Surrogate-model predictions

crystal & theory & remark & ideal work of separation (W$_{sep}$) [J/m^2] \\
\hline
tetragonal Ba$_{2}$CaWO$_{6}$(101) with a trigonal BaZnO$_{2}$(0001) overlayer & estimated r²SCAN+rVV10 & - & 1.78 \\
rhombohedral RbDyO$_{2}$(10$\bar{1}$1) with a tetragonal FePt(100) overlayer & estimated r²SCAN+rVV10 & this method failed a lab check: work of separation & 0.64 \\
scheelite-type CaZnF$_{4}$(001) with a pyrochlore Bi$_{2}$Ir$_{2}$O$_{7}$(100) overlayer & estimated r²SCAN+rVV10 & this method failed a lab check: work of separation & 0.62 \\
cubic NaF(100) with a WC-type ZrTe(11$\bar{2}$0) overlayer & estimated r²SCAN+rVV10 & this method failed a lab check: work of separation & 0.37 \\
hexagonal Hf(10$\bar{1}$1) with a cubic CoSi(110) overlayer & estimated r²SCAN+rVV10 & - & 4.14 \\
Fm-3m LaMg3(111) on Fm-3m Co2FeAl(111) & estimated r²SCAN+rVV10 & - & 3.16 \\
cubic AlAs(100) with a tetragonal CuInS$_{2}$(110) overlayer & estimated r²SCAN+rVV10 & - & 1.2 \\
rutile RuO$_{2}$(110) with a tetragonal TiAl(001) overlayer & estimated r²SCAN+rVV10 & - & 6.64 \\